Estimates, from a fitted model

For each compound: ML-estimated highest phonon frequency [cm⁻¹]; ML-estimated Debye temperature Θ_D [K]; ML-estimated α_L [10⁻⁶/K]; ML-estimated melting point T_m [K]; ML-estimated atomic volume Ω [Å³]
Zn0.86Co0.14O: 590 417 5.6 1900 11.88
GdZnO3: 610 400 11 1800 12.14
Ti0.2Y0.8O1.893: 790 541 10 2400 12.91
LuSi6N9: 1100 743 3.2 2300 11.15
RbS2: 530 168 34 660 30.3
K5Ni6PSe3S8: 520 222 23 1100 22.5
Rb2Nd2Ti3O10: 840 445 12 1800 13.55
SmCo0.92Ca0.08O2.982: 670 476 10 2000 10.76